Machine-learning estimates for known or invented materials (not simulated directly).

With ML-r²SCAN+rVV10, we obtain for Ba3V2S7 (space group #173) an electron effective mass m* of 6.0 m₀.